Crystal	Space group	Theory	Largest atomic moment [μB]
InNi6Y12	Im-3	ML-DFT-r2SCAN	0.069